Machine-learning estimates (not first-principles results).

[ML-r2SCAN with HSE06 band edges] film of VNi3 on SiGe(100) (remark: this method failed a lab check): electron barrier = 0.68 eV
[ML-r2SCAN+rVV10 with HSE06 band edges] GeS2 (space group Fdd2), S-site N (N_S) (remark: further charges may be stable): transition level above valence band (0/-1) = 1.33 eV
[ML-DFT (r2SCAN)] RbHfO(PO4) (space group Pna2_1): electron effective mass = 1.52 electron masses
[ML-DFT (r2SCAN)] Al2Si5GeAs6 (space group R3m): static dielectric constant = 11.1